ML-r2SCAN+rVV10 and r2SCAN gives tetragonal MgScGaTe₄ (I4̄) a polaron-renormalised hole mass of 0.9 m0.